La3PO7(0 2 1) slab [Cmcm] by ML-r2SCAN meta-GGA -> ionization potential 5.56 eV
MgAg2GeS4(1 1 0) slab [I-42m] by ML-r2SCAN+rVV10 -> ionization potential 6.04 eV
ZnCdTe2 [P3m1], (11-20) surface by ML-r2SCAN+rVV10 -> ionization potential 5.50 eV
ruthenium arsenide RuAs4 [C2/c], (3 1 0)-oriented surface by ML-r2SCAN+rVV10 -> ionization potential 5.00 eV
strontium silver telluride Sr2Ag2Te3 [C2/m], (1 0 -1)-oriented surface by ML-r2SCAN+rVV10 -> ionization potential 4.55 eV
cadmium zinc selenide CdZnSe2 [Pmn21], (2 3 0)-oriented surface by ML-r2SCAN meta-GGA -> ionization potential 5.96 eV
ScSbS3(0 0 1) slab [P21/m] by ML-r2SCAN+D4 -> ionization potential 5.86 eV
sodium magnesium zirconium sulfide Na2MgZrS4 [P2/m], (1 1 1)-oriented surface by ML-r2SCAN meta-GGA -> ionization potential 5.48 eV
cesium beryllium niobium selenide CsBeNbSe4 [I-4], (1 0 0)-oriented surface by ML-r2SCAN meta-GGA -> ionization potential 5.95 eV
Mg3Sc2Si3Hg3Te2O19(1 1 0) slab [P-1] by ML-r2SCAN meta-GGA -> ionization potential 6.45 eV
zinc aluminum niobium nitride Zn2AlNbN4 [Pc], (0 1 0)-oriented surface by ML-r2SCAN meta-GGA -> ionization potential 5.35 eV
Li2OsO4 [P-1], (12-2) surface by ML-r2SCAN meta-GGA -> ionization potential 5.31 eV
calcium zinc telluride CaZn2Te3 [Imm2], (0 1 0)-oriented surface by ML-r2SCAN meta-GGA -> ionization potential 5.62 eV
vanadium molybdenum oxide V2Mo2O11 [Pmn21], (1 0 0)-oriented surface by ML-r2SCAN meta-GGA -> ionization potential 8.30 eV
RaHgTe2 [I4/mcm], (001) surface by ML-r2SCAN+rVV10 -> ionization potential 5.47 eV
LiB2C5N [Imm2], (100) surface by ML-r2SCAN meta-GGA -> ionization potential 2.86 eV